Predictions of a model fitted to DFT for real and hypothetical materials (not first-principles results):

ML-r2SCAN+rVV10 run on NiAl(110)/Pd₂Si(11−21) (Fe2P type) stack (remark: this method failed a lab check) finished: ideal work of separation = 3.0 J/m2
ML-r2SCAN+rVV10 run on Ag(001)/Si-terminated Mo₃Si(110) (A15 type) stack (remark: this method failed a lab check) finished: ideal work of separation = 2.2 J/m2
ML-r2SCAN+rVV10 run on RuAl(110)/MoB₂(10−14) (rhombohedral MoB₂ type) stack (remark: this method failed a lab check) finished: ideal work of separation = 3.9 J/m2
ML-r2SCAN+rVV10 run on Co(0001)/TiSi-terminated Ti₅Si₃(0001) (Mn5Si3 type) stack (remark: this method failed a lab check) finished: ideal work of separation = 3.9 J/m2
ML-r2SCAN+rVV10 run on Ga(010)/LaScO₃(010) (orthorhombic perovskite type) stack (remark: this method failed a lab check) finished: ideal work of separation = 1.3 J/m2
ML-r2SCAN+rVV10 run on Ir(111) on Si-ended Ti3SiC2(0001) (312 MAX structure) (remark: this method failed a lab check) finished: ideal work of separation = 4.7 J/m2
ML-r2SCAN+rVV10 run on Ag(111)/Si-terminated Ti₃SiC₂(0001) (312 MAX type) stack (remark: this method failed a lab check) finished: ideal work of separation = 2.3 J/m2
ML-r2SCAN+rVV10 run on Ag(001) on Zr-ended CaZrO3(010) (orthorhombic perovskite structure) (remark: this method failed a lab check) finished: ideal work of separation = 0.9 J/m2
ML-r2SCAN+rVV10 run on V(110)/Hf-terminated HfB₂(0001) (aluminium diboride type) stack (remark: this method failed a lab check) finished: ideal work of separation = 4.8 J/m2
ML-r2SCAN+rVV10 run on Zr(0001)/Hf-terminated SrHfO₃(101) (orthorhombic perovskite type) stack (remark: this method failed a lab check) finished: ideal work of separation = 2.0 J/m2
ML-r2SCAN+rVV10 run on Na(110)/RhSi(110) (FeSi type) stack (remark: this method failed a lab check) finished: ideal work of separation = 1.5 J/m2
ML-r2SCAN+rVV10 run on CuAu(101)/Si₃N₄(10−10) (α-silicon nitride structure) stack (remark: this method failed a lab check) finished: ideal work of separation = 1.7 J/m2
ML-r2SCAN+rVV10 run on Ta(110)/SnO(001) (litharge type) stack (remark: this method failed a lab check) finished: ideal work of separation = 1.7 J/m2
ML-r2SCAN+rVV10 run on Re(0001) on Si-ended Ti3SiC2(0001) (312 MAX structure) (remark: this method failed a lab check) finished: ideal work of separation = 4.6 J/m2
ML-r2SCAN+rVV10 run on Ag(111) on MgWO4(−111) (wolframite structure) (remark: this method failed a lab check) finished: ideal work of separation = 0.6 J/m2
ML-r2SCAN+rVV10 run on Na(110) on BiOCl(001) (matlockite structure) (remark: this method failed a lab check) finished: ideal work of separation = 0.5 J/m2
ML-r2SCAN+rVV10 run on CoAl(110)/SrMoO₄(001) (scheelite type) stack (remark: this method failed a lab check) finished: ideal work of separation = 0.8 J/m2
ML-r2SCAN+rVV10 run on TiAl(101)/Co-terminated CoSi(111) (FeSi type) stack (remark: this method failed a lab check) finished: ideal work of separation = 3.7 J/m2
ML-r2SCAN+rVV10 run on Ce(001)/SrO(001) (rock salt type) stack (remark: this method failed a lab check) finished: ideal work of separation = 0.9 J/m2
ML-r2SCAN+rVV10 run on Al(001)/NiGe(111) (MnP type) stack (remark: this method failed a lab check) finished: ideal work of separation = 2.3 J/m2
ML-r2SCAN+rVV10 run on CuAu(101)/Mo-terminated Mo₃Si(001) (A15 type) stack (remark: this method failed a lab check) finished: ideal work of separation = 3.1 J/m2
ML-r2SCAN+rVV10 run on Mo(110)/LiTaO₃(11−20) (lithium niobate type) stack (remark: this method failed a lab check) finished: ideal work of separation = 2.2 J/m2
ML-r2SCAN+rVV10 run on La(001)/Al₂O₃(100) (β-gallia structure) stack (remark: this method failed a lab check) finished: ideal work of separation = 0.7 J/m2
ML-r2SCAN+rVV10 run on Ca(001) on YPO4(100) (zircon structure) (remark: this method failed a lab check) finished: ideal work of separation = 0.8 J/m2
ML-r2SCAN+rVV10 run on Nb(110)/LaB₆(111) (calcium hexaboride type) stack (remark: this method failed a lab check) finished: ideal work of separation = 3.2 J/m2
ML-r2SCAN+rVV10 run on Sb(0001)/Li₂CO₃(001) (zabuyelite type) stack (remark: this method failed a lab check) finished: ideal work of separation = 0.2 J/m2
ML-r2SCAN+rVV10 run on Re(0001)/Ti-terminated Ti₃AlC₂(0001) (312 MAX type) stack (remark: this method failed a lab check) finished: ideal work of separation = 5.2 J/m2
ML-r2SCAN+rVV10 run on Bi(0001)/Na₂O(110) (antifluorite type) stack (remark: this method failed a lab check) finished: ideal work of separation = 0.6 J/m2
ML-r2SCAN+rVV10 run on Ni(111) on Pd2Si(10−11) (Fe2P structure) (remark: this method failed a lab check) finished: ideal work of separation = 3.2 J/m2
ML-r2SCAN+rVV10 run on Al(111)/Ti₂N(101) (anti-rutile type) stack (remark: this method failed a lab check) finished: ideal work of separation = 2.8 J/m2
ML-r2SCAN+rVV10 run on Cd(0001)/LiYF₄(112) (scheelite type) stack (remark: this method failed a lab check) finished: ideal work of separation = 0.3 J/m2
ML-r2SCAN+rVV10 run on Cu₃Au(111)/Pd₂Si(10−11) (Fe2P type) stack (remark: this method failed a lab check) finished: ideal work of separation = 2.6 J/m2